Task: estimate the ML-HSE06+SOC result for a GaAsSb (50% Sb)/magnesium sulfide heterostructure (substrate: InAs(001)) (remark: this method failed a lab check).
Answer: conduction band offset E_c(MgS) − E_c(GaAs₀.₅Sb₀.₅) 0.8 eV

Task: estimate the ML-HSE06+SOC result for an InAlSb (31.25% In)/In₀.₄₃₇₅Al₀.₃₇₅Ga₀.₁₈₇₅P heterostructure (substrate: GaSb(001)) (remark: this method failed a lab check).
Answer: conduction band offset E_c(In₀.₄₃₇₅Al₀.₃₇₅Ga₀.₁₈₇₅P) − E_c(In₀.₃₁₂₅Al₀.₆₈₇₅Sb) -0.7 eV

Q: What does ML-HSE06+SOC give for a ZnCdSe (18.75% Zn)/CdMgSe (68.75% Cd) heterostructure (substrate: GaP(001)) (remark: this method failed a lab check)?
A: The conduction band offset E_c(Cd₀.₆₈₇₅Mg₀.₃₁₂₅Se) − E_c(Zn₀.₁₈₇₅Cd₀.₈₁₂₅Se) is 0.1 eV.

Task: estimate the ML-HSE06+SOC result for an In₀.₀₆₂₅Ga₀.₉₃₇₅As₀.₆₂₅P₀.₃₇₅/AlGaAs (37.5% Al) heterostructure (substrate: GaAs(001)) (remark: this method failed a lab check).
Answer: conduction band offset E_c(Al₀.₃₇₅Ga₀.₆₂₅As) − E_c(In₀.₀₆₂₅Ga₀.₉₃₇₅As₀.₆₂₅P₀.₃₇₅) 0.2 eV

Q: What does ML-HSE06+SOC give for an InGaSb (31.25% In)/In₀.₆₂₅Ga₀.₃₇₅As₀.₈₁₂₅Sb₀.₁₈₇₅ heterostructure (substrate: Al₀.₃₁₂₅Ga₀.₆₈₇₅Sb(001)) (remark: this method failed a lab check)?
A: The conduction band offset E_c(In₀.₆₂₅Ga₀.₃₇₅As₀.₈₁₂₅Sb₀.₁₈₇₅) − E_c(In₀.₃₁₂₅Ga₀.₆₈₇₅Sb) is -0.7 eV.

Task: estimate the ML-HSE06+SOC result for an InGaP (87.5% In)/GaAsSb (31.25% Sb) heterostructure (substrate: In₀.₄₃₇₅Al₀.₅₆₂₅P(001)) (remark: this method failed a lab check).
Answer: conduction band offset E_c(GaAs₀.₆₈₇₅Sb₀.₃₁₂₅) − E_c(In₀.₈₇₅Ga₀.₁₂₅P) 0.2 eV

Q: What does ML-HSE06+SOC give for a SiSn (3.125% Sn)/ZnCdSe (81.25% Zn) heterostructure (substrate: Si₀.₂₅Ge₀.₇₅(001)) (remark: this method failed a lab check)?
A: The conduction band offset E_c(Zn₀.₈₁₂₅Cd₀.₁₈₇₅Se) − E_c(Si₀.₉₆₈₇₅Sn₀.₀₃₁₂₅) is 0.4 eV.

Task: estimate the ML-HSE06+SOC result for a SiSn (12.5% Sn)/InGaAs (25% In) heterostructure (substrate: Ge(110)) (remark: this method failed a lab check).
Answer: conduction band offset E_c(In₀.₂₅Ga₀.₇₅As) − E_c(Si₀.₈₇₅Sn₀.₁₂₅) 0.1 eV

Task: estimate the ML-HSE06+SOC result for CdSe0.375Te0.625/GaAs0.5Sb0.5 on GaAs(001) (remark: this method failed a lab check).
Answer: conduction band offset E_c(GaAs₀.₅Sb₀.₅) − E_c(CdSe₀.₃₇₅Te₀.₆₂₅) 0.5 eV

Q: What does ML-HSE06+SOC give for an InAsP (31.25% P)/AlGaSb (25% Al) heterostructure (substrate: InP(001)) (remark: this method failed a lab check)?
A: The conduction band offset E_c(Al₀.₂₅Ga₀.₇₅Sb) − E_c(InAs₀.₆₈₇₅P₀.₃₁₂₅) is 0.9 eV.

Task: estimate the ML-HSE06+SOC result for GaP/GaAs0.75Sb0.25 on InP(001) (remark: this method failed a lab check).
Answer: conduction band offset E_c(GaAs₀.₇₅Sb₀.₂₅) − E_c(GaP) -0.1 eV

Q: What does ML-HSE06+SOC give for an In₀.₁₈₇₅Al₀.₈₁₂₅As₀.₈₁₂₅P₀.₁₈₇₅/InGaAs (37.5% In) heterostructure (substrate: InP(001)) (remark: this method failed a lab check)?
A: The conduction band offset E_c(In₀.₃₇₅Ga₀.₆₂₅As) − E_c(In₀.₁₈₇₅Al₀.₈₁₂₅As₀.₈₁₂₅P₀.₁₈₇₅) is -0.7 eV.